Q: What does ML-r2SCAN meta-GGA give for the (01-12) surface of Li2MnRh3O8 (space group R-3m)?
A: The ΔE_HCOO* (r2SCAN) is -1.86 eV.

Task: estimate the ML model of the study of adsorption in HSE06+D4 (starting from r2SCAN's structures) result for a (001)-oriented intermetallic WNi14Zn surface (space group P4/mmm).
Answer: H2O adsorption energy (HSE06+D4) -0.68 eV

Task: estimate the ML-r2SCAN meta-GGA result for the (11-20) surface of sodium vanadium sulfide NaV4S8 (space group R3m).
Answer: ΔE_OH* (r2SCAN) -0.28 eV

Task: estimate the ML-RPBE result for a (100)-oriented Cr3Si-type Ti3Pt surface.
Answer: ΔE_ads(OH) at the RPBE level -2.18 eV

Task: estimate the ML-r2SCAN meta-GGA result for a (0001)-oriented intermetallic Rh2Au surface (space group P-3m1).
Answer: adsorption energy E_ads of H at the r2SCAN level 0.06 eV

Q: What does ML-BEEF-vdW, on RPBE's structures give for the (110) surface of scandium nickel boride Sc2Ni6B (space group Fm-3m)?
A: The adsorption energy ΔE_ads of CO calculated with the BEEF-vdW functional is -1.89 eV.

Q: What does ML-RPBE give for the (10-12) surface of cadmium zirconium nitride CdZr4N3 (space group P63/mmc)?
A: The energy of nitrogen adsorption with the revised Perdew–Burke–Ernzerhof (RPBE) functional is -2.00 eV.

Q: What does ML-r2SCAN meta-GGA give for the (100) surface of lithium sulfide Li3S4 (space group Fd-3m)?
A: The adsorption energy E_ads of O at the r2SCAN level is 1.19 eV.

Task: estimate the ML-RPBE result for a (112)-oriented CPt5Cu surface (space group P4/mmm).
Answer: energy of oxygen adsorption with the revised Perdew–Burke–Ernzerhof (RPBE) functional 0.67 eV

Q: What does ML-RPBE give for the (101) surface of Sc3AsTe (space group Pnma)?
A: The ΔE_ads(OH) at the RPBE level is -2.58 eV.

Q: What does ML-BEEF-vdW, on RPBE's structures give for a (10-14)-oriented HfTiCO surface (space group R3m)?
A: The adsorption energy ΔE_ads of OH calculated with the BEEF-vdW functional is -1.69 eV.

Task: estimate the ML-RPBE result for the (213) surface of SrScTiPt2 (space group I-4m2).
Answer: energy of nitrogen adsorption with the revised Perdew–Burke–Ernzerhof (RPBE) functional -2.02 eV

Q: What does an ML model of the study of adsorption in HSE06 (starting from r2SCAN's structures) give for a (112)-oriented intermetallic YAuAl2 surface (space group Cmcm)?
A: The COOH adsorption energy (HSE06) is -1.87 eV.

Q: What does an ML model of the study of adsorption in HSE06+D4 (starting from r2SCAN's structures) give for the (001) surface of platinum bismuth selenide Pt5BiSe (space group P4/mmm)?
A: The HSE06+D4 adsorption energy of hydrogen is -0.64 eV.

Q: What does ML-RPBE give for the (10-11) surface of scandium gold carbide ScAu3C3 (space group P63/mmc)?
A: The energy of oxygen adsorption with the revised Perdew–Burke–Ernzerhof (RPBE) functional is 0.32 eV.

Task: estimate the ML-RPBE result for a (100)-oriented NaNi33Cu2Zn22GaSi5 surface (space group Amm2).
Answer: energy of oxygen adsorption with the revised Perdew–Burke–Ernzerhof (RPBE) functional 0.10 eV